Calculated results with some random noise added

[approximate HSE06] aluminum arsenide, Al-site Be paired with Al-site Be: (-/2-) level's depth below the conduction band minimum = 2 eV